K2PaU2Se6 (C2/m), (100) surface by ML-r2SCAN+rVV10 => surface energy σ 0.47 J/m^2
HgMgDy₄Se₈ (331) (No. 227) by ML-r²SCAN (remark: 4f levels left out) => E_vac − E_VBM 5.29 eV